Approximate values: calculated results with some random noise added.

We consider the C_As–V_Ga center in zinc-blende GaAs (F-43m, #216) (remark: C_As–v_Ga(0) can rearrange into a lower defect; the host may rearrange around C_As–v_Ga(0); C_As–v_Ga can rearrange into a lower defect), for which the approximate hybrid DFT (HSE06) transition level above valence band (0/-1) is about 0.46 eV.
The predicted transition level above valence band (-2/-3) for N on O's site next to Si on Hf's site in HfO2 (Pca21) (remark: some electrons of N_O–Si_Hf(-2) may be the host's own; some electrons of N_O–Si_Hf(-3) may be the host's own), using approximate PBE0, is about 5.51 eV.
According to approximate PBE0, the transition level above valence band (-1/-2) for F on O's site next to N on O's site in cubic Sc2O3 (Ia-3) equals about 5.85 eV.
With approximate DFT (r2SCAN), the transition level above valence band (+2/0) for C on Al's site next to Zr on Al's site in α-Al2O3 (R-3c) (remark: C_Al–Zr_Al(0) has rearranged away from the named sites) is about 2.94 eV.
The approximate hybrid DFT (HSE06) number for the transition level above valence band (0/-2) of Hf vacancy in HfSiO4 (I41/amd) is about 1.81 eV.
Modelling the La_Zr–Ta_Hf center in ordered Hf0.5Zr0.5O2 (Pc, #7, ordered mixed crystal) with approximate DFT (r2SCAN), one finds that the transition level above valence band (0/-1) is 4.22 eV.
Our approximate hybrid DFT (HSE06) estimate of the transition level above valence band (+1/0) for the Be_Al–Ge_Al center in 2H-AlN is 0.14 eV.
Question: For H_i in alpha-SnO (remark: at or just beyond a band edge in HSE06), what is the transition level above valence band (+1/-1) in approximate DFT (r2SCAN)? Answer: about 0.99 eV.
Approximate PBE0 predicts the transition level above valence band (-3/-4) for the Mg_Ga–V_Ga center in β-Ga2O3 (C2/m, #12) (remark: Mg_Ga–v_Ga(-3) may not be converged; Mg_Ga–v_Ga(-4) may not be converged; Mg_Ga–v_Ga can rearrange into a lower defect) to be about 3.65 eV.
